# A fitted model's guesses

Within ML-r2SCAN+rVV10, amorphous Si$_{25.1}$Mg$_{12.4}$O$_{62.5}$ (remark: a learned potential made the glass) is found to have a density ρ of 2.55 g/cm³.
Paired Al-on-Nd and Nd-on-Al antisites in NdAlAs$_{2}$ in I$\bar{4}$2d, #122 (charge: 0) was studied in ML-r2SCAN+rVV10, where its formation energy of a close antisite pair equals 2.76 eV.
amorphous Si58La37Ta5 oxide was studied in ML-DFT (r2SCAN) (remark: a learned potential made the glass), where its E$_{form}$ equals -3.25 eV/atom.
Within ML-r2SCAN+rVV10, NaRb2Sb2Br9 in P-3m1 is found to have a CBM effective mass of 0.42 mₑ.
Within ML-DFT (r2SCAN), the (10-10) surface of Ca2NiAl3 in P63/mmc is found to have a workfunction of 2.80 eV.
the Al$_{3}$Mo–amorphous ZrO$_{2}$ interface was studied in ML-DFT (r2SCAN) (remark: a learned potential made the glass; this method failed a lab check), where its WF_eff equals 3.68 eV.
Within ML-DFT (r2SCAN), the (310) Zr$_{2}$TcAl surface in Fm$\bar{3}$m, #225 is found to have a workfunction of 3.68 eV.
Within ML-r2SCAN+rVV10, I4/mmm TiGa3(112) on Pm-3m HoMg(111) (remark: this method failed a lab check) is found to have a work of separation W$_{sep}$ of 2.64 J m⁻².
Within ML-hybrid DFT (HSE06), NaMnCl$_{3}$ in R$\bar{3}$m, #166 is found to have an ion-clamped dielectric constant of 2.78.
Cs$_{3}$RbAu$_{2}$As$_{2}$ in Pm, #6 was studied in ML-r2SCAN+rVV10, where its estimated energy band gap equals 1.06 eV.
amorphous Si$_{30.6}$Al$_{5.2}$Ba$_{4}$O$_{35}$N$_{25.3}$ was studied in ML-r2SCAN+rVV10 (remark: a learned potential made the glass), where its Young's modulus equals 121 GPa.
Within ML-hybrid DFT (HSE06), the (131) CsLiY$_{2}$O$_{4}$ surface in Cmcm, #63 (from the bulk band edges) is found to have an E$_{vac}$ − E$_{VBM}$ of 5.23 eV.